Machine-learning estimates, not calculations

Pd(110) grown on Cu$_3$VS$_4$(110) was studied in estimated r2SCAN+rVV10 (remark: this method failed a lab check: work of separation), where its ideal work of separation equals 2.23 J/m².
TiAl$_3$(101) grown on ErMg(111) was studied in estimated r2SCAN+rVV10, where its ideal work of separation equals 2.83 J/m².
Within estimated r2SCAN+rVV10, TiAl(101) on a Li$_3$PO$_4$(110) substrate (remark: this method failed a lab check: a work of adhesion's change between two substrates) is found to have an ideal work of separation of 0.74 J/m².
YB$_6$(111) grown on Sn(110) was studied in estimated r2SCAN+rVV10, where its ideal work of separation equals 1 J/m².
Within estimated r2SCAN+rVV10, SrV$_2$O$_6$(100) grown on PtS$_2$(0001) is found to have an ideal work of separation of 0.19 J/m².
hexagonal NbN(10$\bar{1}$1) grown on Y$_2$C(10$\bar{1}$4) was studied in estimated r2SCAN+rVV10, where its ideal work of separation equals 3.2 J/m².
NiSi(001) grown on RbSmO$_2$(10$\bar{1}$4) was studied in estimated r2SCAN+rVV10 (remark: this method failed a lab check: work of separation), where its ideal work of separation equals 1.21 J/m².
Ta$_2$Se(001) grown on AgInO$_2$(01$\bar{1}$2) was studied in estimated r2SCAN+rVV10 (remark: this method failed a lab check: work of separation), where its ideal work of separation equals 0.71 J/m².
PaN(111) grown on Ti$_2$GaC(10$\bar{1}$0) was studied in estimated r2SCAN+rVV10, where its ideal work of separation equals 2.4 J/m².
Within estimated r2SCAN+rVV10, La(001) on an O-terminated PdCoO$_2$(0001) substrate (remark: this method has passed no lab check, and failed one on pairs that react) is found to have an ideal work of separation of 5.23 J/m².
In(101) grown on GeS(100) was studied in estimated r2SCAN+rVV10 (remark: this method failed a lab check: work of separation), where its ideal work of separation equals 0.51 J/m².
P4/nmm ZrS(001) on Pm-3m MgAu(100) was studied in estimated r2SCAN+rVV10, where its ideal work of separation equals 1.02 J/m².
Within estimated r2SCAN+rVV10, RbSmO$_2$(10$\bar{1}$1) grown on VFeSb(110) is found to have an ideal work of separation of 0.91 J/m².
Within estimated r2SCAN+rVV10, Co$_2$Si(100) grown on MgTe$_2$O$_5$(010) (remark: this method failed a lab check: work of separation) is found to have an ideal work of separation of 1.45 J/m².
Fm-3m Ca(111) on Fddd BaAu2P4(001) was studied in estimated r2SCAN+rVV10 (remark: this method failed a lab check: work of separation), where its ideal work of separation equals 2.46 J/m².
R32 Ni3Se2(10-11) on C2/m Hf2Te(001) was studied in estimated r2SCAN+rVV10, where its ideal work of separation equals 1.11 J/m².
Within estimated r2SCAN+rVV10, P63/mmc Ti2GaC(0001) on Imma BaPbO3(110) (remark: this method failed a lab check: work of separation) is found to have an ideal work of separation of 4.88 J/m².
TiSi$_2$(111) (Fddd) grown on RbTmS$_2$(10$\bar{1}$4) was studied in estimated r2SCAN+rVV10 (remark: this method failed a lab check: work of separation), where its ideal work of separation equals 0.7 J/m².
Within estimated r2SCAN+rVV10, Ir(111) grown on AlP(110) (remark: this method failed a lab check: work of separation) is found to have an ideal work of separation of 3.21 J/m².
Within estimated r2SCAN+rVV10, TiN(001) on a RuB$_2$(210) substrate (remark: this method has passed no lab check, and failed one on pairs that react) is found to have an ideal work of separation of 1.85 J/m².
VTc(110) grown on GeSe(001) was studied in estimated r2SCAN+rVV10 (remark: this method failed a lab check: work of separation), where its ideal work of separation equals 2.32 J/m².
Within estimated r2SCAN+rVV10, TiSi(001) grown on KLaO$_2$(0001) (remark: this method failed a lab check: work of separation) is found to have an ideal work of separation of 0.58 J/m².
Within estimated r2SCAN+rVV10, Fm-3m Au(111) on Fm-3m NaI(110) (remark: this method failed a lab check: work of separation) is found to have an ideal work of separation of 0.56 J/m².
Within estimated r2SCAN+rVV10, Mo(110) grown on Pd$_3$S(110) is found to have an ideal work of separation of 3.89 J/m².
Within estimated r2SCAN+rVV10, Ru(0001) grown on BaNiF$_6$(11$\bar{2}$0) (remark: this method failed a lab check: work of separation) is found to have an ideal work of separation of 2.13 J/m².
Within estimated r2SCAN+rVV10, Cu$_2$SnTe$_3$(121) grown on monoclinic MoO$_2$(10$\bar{1}$) is found to have an ideal work of separation of 0.83 J/m².
Within estimated r2SCAN+rVV10, P6/mmm TiB2(10-11) on Pm-3m RuAl(110) is found to have an ideal work of separation of 4.72 J/m².
Within estimated r2SCAN+rVV10, Nb$_4$O$_5$(100) grown on CuAl(001) is found to have an ideal work of separation of 2.83 J/m².
Within estimated r2SCAN+rVV10, Ti$_3$Al(0001) grown on RuP$_2$(010) (remark: this method failed a lab check: work of separation) is found to have an ideal work of separation of 4.52 J/m².
Within estimated r2SCAN+rVV10, LaRh$_2$(100) grown on bcc W(110) is found to have an ideal work of separation of 4.3 J/m².
Within estimated r2SCAN+rVV10, ZnSiO$_3$(100) grown on B$_6$O(0001) is found to have an ideal work of separation of 2.33 J/m².
Within estimated r2SCAN+rVV10, PdCu$_3$(110) grown on Ho(10$\bar{1}$1) is found to have an ideal work of separation of 3.69 J/m².